crystal; space group; case; theory; remark; result
Sr2YTaO6; P21/c; W on Ta's site; ML-r2SCAN with HSE06 band edges; further charges may be stable; ε(+1/0) − E_v 4.06 eV
ordered Mg0.75Zn0.25S; P-43m, No. 215; Zn-on-Mg antisite defect (Zn_Mg), in the growth that favours it most; ML-r2SCAN with HSE06 band edges; further charges may be stable; defect formation energy E^f for a mid-gap Fermi level -0.03 eV
LaIr5 on SiGe(001); -; -; ML-r²SCAN; -; energy per unit interface area -1.32 J/m²
AlAsP (P fraction 0.4375)/AlSb heterojunction, (110) orientation, at the in-plane lattice constant of In0.046Al0.954Sb; -; -; ML-HSE06 + spin-orbit coupling; this method failed a lab check; barrier height for electrons going from AlAs0.5625P0.4375 to AlSb 1.13 eV
Zr6MoTe2; P-62m, No. 189; -; ML-r²SCAN; -; E_form -0.47 eV per atom
melt-quenched amorphous In0.54Zn0.25Ga0.21O1.375; -; -; ML-r2SCAN+rVV10; a learned potential made the glass; mass density 6.30 g/cm³
bilayer NbCoSe2; -; -; ML-r2SCAN+rVV10; this method failed a lab check; ideal work of separation 0.363 J/m²
Zn0.5625Mg0.4375S0.75Te0.25/Hg0.125Zn0.875S0.25Se0.75 heterojunction, (110) orientation, at the in-plane lattice constant of GaAs; -; -; ML-HSE06 + spin-orbit coupling; this method failed a lab check; barrier height for electrons going from Zn0.5625Mg0.4375S0.75Te0.25 to Hg0.125Zn0.875S0.25Se0.75 -0.55 eV
Ba2SrCu2; Im-3, No. 204; -; ML-r²SCAN; -; estimated E_g 0.00 eV
AgGaSiO4; I-4, No. 82; -; ML-r²SCAN; -; bulk modulus B 82 GPa
Nd6O7Se2; P-3m1, No. 164; (12-31) surface plane; ML-r²SCAN; 4f levels left out; ionization potential 4.56 eV
1L-MoS2 with an a-Nb0.6Zr0.4O2.3 overlayer; -; -; ML-r2SCAN with hybrid band edges; "a learned potential made the glass; this method failed a lab check"; barrier height for electrons going from MoS2 to Nb0.6Zr0.4O2.3 0.78 eV
Pa2Ta3Cu3Si2Sb5; Pnma, No. 62; -; ML-HSE06; -; estimated E_g 0.00 eV
CeNiSn; P-62m, No. 189; (11-21) surface plane; an ML model of the study of adsorption in HSE06+D4 (starting from r2SCAN+rVV10's structures); -; energy change on hydrogen adsorption using the HSE06 hybrid functional with Grimme's D4 dispersion -0.94 eV
CsK4LiLu10O18; C2/m, No. 12; -; ML-r²SCAN; -; shear modulus G 41.7 GPa
YRuCo3Si; P6/mmm, No. 191; -; ML-r²SCAN; -; bulk modulus B 162 GPa